Surrogate-model predictions

Q: What does estimated DFT-HSE06 give for Hf migration by the vacancy mechanism in SiC (space group F-43m) (3C, on Si's site, paired with a vacancy of Si, charge 0)?
A: The migration barrier is 5.64 eV.

Task: estimate the surrogate DFT-r2SCAN result for Be migration by the vacancy mechanism in ZrO2 (space group P21/c) (monoclinic, on Zr's site, paired with a vacancy of Zr, charge -6).
Answer: migration barrier 2.06 eV